{"compound": "ZnAgPSe4", "space_group": "I-4", "system": "(110) facet", "method": "ML-r2SCAN+rVV10", "ionization energy [eV]": 5.86}
{"compound": "Li2FCl", "space_group": "P4/mmm", "system": "(110) facet", "method": "ML-DFT-r2SCAN", "ionization energy [eV]": 7.46}
{"compound": "PuRb3PNO8", "space_group": "Pm", "system": "(102) facet", "method": "ML-DFT-r2SCAN", "ionization energy [eV]": 3.35}
{"compound": "MgAu2O4", "space_group": "I41/amd", "system": "(001) surface", "method": "ML-r2SCAN+U+rVV10", "ionization energy [eV]": 6.65}
{"compound": "GaFe2K3O6", "space_group": "P2_1", "system": "(10-1) facet", "method": "ML-DFT-r2SCAN", "ionization energy [eV]": 3.45}
{"compound": "Tb(CN2)F", "space_group": "P21/m", "system": "(001) surface", "method": "ML-DFT-r2SCAN", "remark": "4f levels left out", "ionization energy [eV]": 6.57}
{"compound": "ordered GeTe0.2S1.8", "space_group": "P-4", "system": "(112) facet", "method": "ML-DFT-r2SCAN", "ionization energy [eV]": 5.78}
{"compound": "Ca6N3ClI2", "space_group": "P-3m1", "system": "(0001) facet", "method": "ML-DFT-r2SCAN", "ionization energy [eV]": 5.64}